ML-r2SCAN+rVV10 gives Os(0001)/1L WSSe (S side down) an unrelaxed work of separation W_sep of 1.36 J m-2. ML-hybrid DFT (HSE06) gives InV₂O₆ (space group P2₁/c, #14) a high-frequency dielectric constant ε∞ of 5.78. ML-HSE06 on a learned potential's paths gives O migration by the vacancy mechanism in Ra3SrTi4O12 (space group I4mm) (charge: -2, path: the easiest) a migration energy barrier of 0.53 eV. ML-r2SCAN+rVV10 gives the Sb(0001)/Sr-terminated SrHfO₃(101) interface (remark: this method failed a lab check) a work of separation (WoS) of 0.37 J m-2. ML-DFT (r2SCAN) gives NaSn(OH)₃ (space group P4₂bc, #106) an electron effective mass m* of 0.71 m_0. an ML model of the study of a defect (r2SCAN+rVV10, against HSE06's band edges) gives B incorporated on the C sublattice (B(C)) in MgC₂₀N₂F₂₈ (space group P-1, #2) (remark: further charges may be stable) a ΔHf of the defect at EF = E_VBM + Eg/2 in its most favorable growth limit of 3.51 eV. ML-DFT (r2SCAN) gives La₁₂Zn₈MoIr₂O₃₂ (space group C2/m, #12) a ΔEf of -2.73 eV per atom. ML-r2SCAN+rVV10 gives FrK₃Au₂P₂ (space group Pm, #6) an electron effective mass m* of 0.34 m_0. ML-r2SCAN+rVV10 gives melt-quenched amorphous 25.5La₂O₃–45.5SrO–12.4Nb₂O₅–16.6PbO (mol%) (remark: a learned potential made the glass) a ΔE_form of -3.16 eV per atom. ML-r2SCAN+rVV10 gives Ca3GeSe4 (space group Pmm2) a modulus of rigidity of 32.9 GPa. ML-r2SCAN+rVV10 gives C₂₂H₁₆N₂O₂ (space group P42₁2, #90) a ΔEf of -0.04 eV per atom. ML-r2SCAN+rVV10 with HSE06 band edges predicts that N on Te's site in Au3NbTe4 (space group P-43m) (remark: further charges may be stable) has a (0/−1) thermodynamic transition level above the valence band edge of 0.07 eV.